Ta in Ni at 450 K was studied in ML-DFT-r2SCAN, where its ΔG<sub>seg</sub> (bulk → GB) equals -0.5 eV.

Within ML-r2SCAN+rVV10, (O<sub>2</sub>)Sb<sub>2</sub>H<sub>6</sub> [Cmce] is found to have an electron band mass of 0.4 m_e.

Within ML-r2SCAN on a learned potential's paths, interstitial Mo diffusion in Mo<sub>3</sub>Sn [Pm-3n] (path: the easiest) is found to have an activation energy for migration of 0.5 eV.

Sr11P10 [Immm] was studied in ML-r2SCAN+rVV10, where its predicted band gap E<sub>g</sub> equals 0.7 eV.

a film of Na (100) (Im-3m) on Cs<sub>2</sub>P<sub>3</sub> (100) (Fmmm) was studied in ML-r2SCAN+rVV10 (remark: this method failed a lab check), where its interfacial work of separation equals 0.3 J m-2.

Within ML-DFT-r2SCAN, the TiPt<sub>3</sub>/BP (001) contact is found to have an interface energy E<sub>int</sub> of 1.2 J m-2.

Within ML-r2SCAN+rVV10, amorphous (ZrO<sub>2</sub>)<sub>0.742</sub>(Al<sub>2</sub>O<sub>3</sub>)<sub>0.258</sub> (remark: a learned potential made the glass) is found to have a formation energy of -3.5 eV/atom.

Cu on the Ag site in Rb<sub>4</sub>CuAgP<sub>2</sub> [C2/m] (in the growth that favours it most) was studied in ML-r2SCAN with HSE06 band edges (remark: further charges may be stable), where its formation energy with the Fermi level at midgap equals 0.2 eV.

ordered In<sub>0.8</sub>Al<sub>0.2</sub>P [I-4] was studied in ML-GW (G0W0 from r2SCAN), where its predicted band gap E<sub>g</sub> equals 2.0 eV.

Within ML-r2SCAN+rVV10, the (001) surface of Cu2NiZnTe2Se2 [P4] is found to have a γ<sub>surf</sub> of 0.4 J m-2.

Within ML-DFT-r2SCAN, CdPO3Cl [P1] is found to have an electron band mass of 0.5 m_e.

Within ML-DFT-HSE06, Sr3Li2Cr2BiO13 [C2/c] is found to have a predicted band gap E<sub>g</sub> of 2.4 eV.

Within ML-DFT-r2SCAN, MgScRhO<sub>4</sub> [P4<sub>1</sub>22] (at 300 K) is found to have a k<sub>L</sub> (no isotope scattering) of 28 W m⁻¹ K⁻¹.

BaSr3Pa2P6 [P4/nmm] (temperature: 300) was studied in ML-DFT-r2SCAN, where its mean κ<sub>lat</sub> at 300 K with no phonon–isotope scattering (r2SCAN phonon BTE) equals 5 W m⁻¹ K⁻¹.

Within ML-DFT-r2SCAN, Cu<sub>2</sub>MgGa<sub>2</sub>S<sub>5</sub> [Cm] (remark: without LO-TO splitting) is found to have a highest phonon wavenumber at q = 0 (without LO–TO splitting) of 405 cm^-1.

Within ML-r2SCAN, quasi-harmonic to first order, Ti<sub>5</sub>B<sub>6</sub> [Cmmm] is found to have a direction-averaged linear expansion coefficient α<sub>L</sub>(300 K) computed with the r2SCAN functional of 6 10⁻⁶/K.

amorphous Si66Al27Mg7 oxide was studied in an ML model of a learned potential, where its mass density ρ<sub>m</sub> equals 2.4 g cm⁻³.

amorphous As74Sc26 oxide was studied in an ML model of a learned potential, where its mass density ρ<sub>m</sub> equals 3.6 g cm⁻³.

The (010) face of Lu<sub>3</sub>Cr<sub>2</sub>Si<sub>3</sub> [Cmcm] was studied in ML-RPBE, where its O adsorption energy (RPBE) equals -2.0 eV.

Within ML-DFT-r2SCAN, an AuNi gate electrode on amorphous HfSiO<sub>4</sub> (remark: a learned potential made the glass) is found to have an unrelaxed W<sub>sep</sub> of 0.4 J m-2.

The (210) face of V<sub>4</sub>SiSe<sub>8</sub> [F-43m] was studied in ML-DFT-r2SCAN, where its γ<sub>surf</sub> equals 0.4 J m-2.

Within ML-DFT-HSE06, BaZr<sub>4</sub>N<sub>6</sub> [Cmcm] is found to have a predicted band gap E<sub>g</sub> of 1.4 eV.

Within ML-r2SCAN+rVV10, a film of TaS<sub>2</sub> (0001) (P6<sub>3</sub>/mmc) on CaO (100) (Fm-3m) (remark: this method failed a lab check) is found to have an interfacial work of separation of 0.5 J m-2.

The (10-1) face of K<sub>18</sub>UTi<sub>6</sub>HgS<sub>18</sub>O<sub>7</sub> [P2<sub>1</sub>/c] (from the bulk band edges) was studied in ML-DFT-HSE06, where its IP equals 4.8 eV.

Within ML-r2SCAN with HSE06's shift, amorphous 88.3ZrO2-11.7Ta2O5 (mol%) (remark: a learned potential made the glass; this method failed a lab check) is found to have a predicted Tauc gap energy E<sub>T</sub> of 4.9 eV.

Within ML-DFT-r2SCAN, Ac<sub>3</sub>YMo<sub>2</sub>O<sub>12</sub> [C2/c] is found to have an ε<sub>∞</sub> of 4.1.

a MgB<sub>2</sub> (0001) (P6/mmm)/YF<sub>3</sub> (010) (Pnma) Schottky contact was studied in ML-r2SCAN+rVV10 with HSE06 band edges (remark: this method failed a lab check), where its Schottky barrier height for electrons equals 3.3 eV.

a film of Cr<sub>2</sub>O<sub>3</sub> (01-12) (R-3c) on CaF<sub>2</sub> (110) (Fm-3m), lattice match 2 was studied in ML-r2SCAN+rVV10 (remark: this method failed a lab check), where its interfacial work of separation equals 1.0 J m-2.

Within ML-HSE06 with spin–orbit coupling, In0.375Ga0.625As0.25Sb0.75/InAs on InAs(001) (remark: this method failed a lab check) is found to have a CBO (InAs relative to In<sub>0.375</sub>Ga<sub>0.625</sub>As<sub>0.25</sub>Sb<sub>0.75</sub>) of -0.5 eV.

Sr<sub>4</sub>FeN<sub>2</sub>Te<sub>2</sub> [C2/m] was studied in ML-r2SCAN+rVV10, where its bulk modulus B<sub>0</sub> equals 47 GPa.

The (100) face of Ta<sub>30</sub>TiSiC<sub>26</sub> [Pnma] was studied in ML-DFT-r2SCAN, where its work function equals 3.9 eV.

Within ML-r2SCAN+rVV10, a film of HgCdO<sub>2</sub> (11-1) (C2/m) on ScGe<sub>3</sub> (001) (Cmcm) (remark: this method failed a lab check) is found to have an interfacial work of separation of 1.9 J m-2.